Surrogate-model predictions

With surrogate r2SCAN+rVV10, we obtain for cubic calcium(110) with a cubic aluminum(111) overlayer an interface separation energy of 1.42 J m-2.

Calculations on orthorhombic ruthenium diantimonide (110) with an orthorhombic copper diselenide (010) overlayer with surrogate r2SCAN+rVV10 (remark: this method failed a lab check: work of separation) yield an interface separation energy of 0.95 J m-2.

With surrogate r2SCAN+rVV10, we obtain for I-4 Ni3P(110) on P42/m PdS(001) (remark: this method failed a lab check: work of separation) an interface separation energy of 1.77 J m-2.

Calculations on orthorhombic YGe$_{3}$(010) with a cubic V$_{3}$Ge(110) overlayer with surrogate r2SCAN+rVV10 yield an interface separation energy of 4.66 J m-2.

Calculations on orthorhombic zinc monoarsenide (001) with an orthorhombic dinickel silicide (100) overlayer with surrogate r2SCAN+rVV10 (remark: this method failed a lab check: work of separation) yield an interface separation energy of 2.08 J m-2.

Calculations on orthorhombic molybdenum diphosphide (111) with a cubic aluminum(110) overlayer with surrogate r2SCAN+rVV10 yield an interface separation energy of 2.11 J m-2.

Calculations on hexagonal molybdenum phosphide (0001) with a tetragonal molybdenum monoboride (001) overlayer with surrogate r2SCAN+rVV10 yield an interface separation energy of 5.66 J m-2.

With surrogate r2SCAN+rVV10, we obtain for rock salt-type potassium bromide (001) with a nickel(001) overlayer (remark: this method failed a lab check: a work of adhesion's change between two substrates) a work of interfacial separation per unit area of 0.53 J m-2.